Li6MgBe3Sb2O12 (P2) | ML-r2SCAN meta-GGA | ε_∞ (r2SCAN) 3.14
BaCl2·6H2O (P321, trigonal) | ML-HSE06 hybrid DFT | optical permittivity ε_opt 2.37